Approximate values from a learned model for known or invented materials.

ML-r2SCAN+rVV10 run on BaHfSeS2 [P212121], at T = 300 K finished: isotope-pure lattice thermal conductivity (LTC) = 1.31 W/(m·K)
ML-r2SCAN+rVV10 run on KScTe2 [Fd-3m], at T = 300 K finished: isotope-pure lattice thermal conductivity (LTC) = 2.15 W/(m·K)
ML-r2SCAN run on ErLa2O4I [P4/mmm], at T = 300 K finished: isotope-pure lattice thermal conductivity (LTC) = 5.6 W/(m·K)
ML-r2SCAN run on Sc17Ir6SbO36 [P1], at T = 300 K finished: isotope-pure lattice thermal conductivity (LTC) = 7.2 W/(m·K)